Estimated by a model fitted to DFT

estimated r2SCAN+rVV10 predicts that Fm-3m LaH2(110) on I41/amd Sn(110) has a work of separation of 1.44 J/m².
estimated r2SCAN+rVV10 gives cubic Ir (100) deposited on orthorhombic Ru5Si3 (010) a work of separation of 5.43 J/m².
estimated r2SCAN+rVV10 predicts that body-centered tetragonal In (001) deposited on monoclinic Ir4Si5 (001) has a work of separation of 2.25 J/m².
estimated r2SCAN+rVV10 gives fcc Al (100) deposited on FeB-type ZrGe (110) a work of separation of 2.11 J/m².
estimated r2SCAN+rVV10 gives Al(001) on NbO(110) (niobium monoxide structure) (remark: this method has passed no lab check, and failed one on pairs that react) a work of separation of 2.81 J/m².
estimated r2SCAN+rVV10 predicts that Pm-3m NiAl(110) on Fm-3m Co2FeAl(111) has a work of separation of 3.38 J/m².
estimated r2SCAN+rVV10 gives rock-salt HoN (100) deposited on ferroelectric orthorhombic ZrO2 (110) a work of separation of 1.73 J/m².
estimated r2SCAN+rVV10 predicts that hexagonal AuSn (0001) deposited on α-Ga (100) has a work of separation of 1.84 J/m².
estimated r2SCAN+rVV10 predicts that cubic ErSb (100) deposited on fcc Pb (111) has a work of separation of 0.82 J/m².
estimated r2SCAN+rVV10 predicts that half-Heusler ThNiSn (110) deposited on cubic K2Se (110) has a work of separation of 0.9 J/m².
estimated r2SCAN+rVV10 gives fergusonite NdNbO4 (22-1) deposited on antifluorite Mg2Si (111) a work of separation of 0.99 J/m².
estimated r2SCAN+rVV10 gives Cmcm CaTi2O4(010) on Pm-3m YAg(111) a work of separation of 2.16 J/m².
estimated r2SCAN+rVV10 gives Fd-3m PrPt2(110) on Fm-3m NiSi2(110) a work of separation of 3.12 J/m².
estimated r2SCAN+rVV10 predicts that Fm-3m Au(100) on Fm-3m La(111) has a work of separation of 3.09 J/m².
estimated r2SCAN+rVV10 gives P63/mmc Ru(10-11) on P21/c Co2Al9(011) a work of separation of 4.65 J/m².
estimated r2SCAN+rVV10 gives hexagonal MnBi (10-10) deposited on cubic FeSi (110) (remark: this method failed a lab check: work of separation) a work of separation of 2.3 J/m².
estimated r2SCAN+rVV10 gives fcc Pt (100) deposited on orthorhombic HfSi (210) a work of separation of 4.94 J/m².
estimated r2SCAN+rVV10 predicts that bcc Cs (100) deposited on hexagonal Hf (10-11) has a work of separation of 0.81 J/m².
estimated r2SCAN+rVV10 predicts that Ni(001) on Si-ended W5Si3(110) (W5Si3 structure) (remark: this method has passed no lab check, and failed one on pairs that react) has a work of separation of 4.51 J/m².
estimated r2SCAN+rVV10 gives Fm-3m VN(100) on I4/mcm Zr2Ni(211) a work of separation of 3.47 J/m².
estimated r2SCAN+rVV10 predicts that rutile RuO2 (100) deposited on γ-AgI (110) (remark: this method failed a lab check: work of separation) has a work of separation of 0.62 J/m².
estimated r2SCAN+rVV10 gives cubic CaS (100) deposited on β-ZrMo2O8 (001) a work of separation of 0.56 J/m².
estimated r2SCAN+rVV10 gives cubic LuRh2 (110) deposited on CsCl-type PrCd (110) a work of separation of 3.41 J/m².
estimated r2SCAN+rVV10 gives TiSi2 (021) [Cmcm] deposited on Heusler Co2FeGa (111) a work of separation of 4.54 J/m².
estimated r2SCAN+rVV10 predicts that Sc2O3 (110) with a Tl (0001) overlayer (remark: this method failed a lab check: a work of adhesion's change between two substrates) has a work of separation of 0.58 J/m².
estimated r2SCAN+rVV10 gives P4/nmm ZrSiSe(001) on Cmcm CrB(111) a work of separation of 0.91 J/m².
estimated r2SCAN+rVV10 gives cubic RhSi (111) deposited on antifluorite Na2O (111) (remark: this method failed a lab check: work of separation) a work of separation of 1.52 J/m².
estimated r2SCAN+rVV10 gives orthorhombic W2C (010) deposited on trigonal Ti6O (10-10) a work of separation of 6.86 J/m².
estimated r2SCAN+rVV10 predicts that hexagonal TaSi2 (0001) deposited on trigonal TiSe2 (0001) has a work of separation of 1.03 J/m².
estimated r2SCAN+rVV10 gives hexagonal Hf5Si3 (0001) deposited on trigonal HfTe2 (0001) a work of separation of 1.57 J/m².
estimated r2SCAN+rVV10 gives hexagonal MnSb (10-10) deposited on orthorhombic V3B4 (110) a work of separation of 2.58 J/m².
estimated r2SCAN+rVV10 gives orthorhombic Ta3N5 (110) deposited on orthorhombic AlGaN2 (100) [wurtzite (11-20)] a work of separation of 2.01 J/m².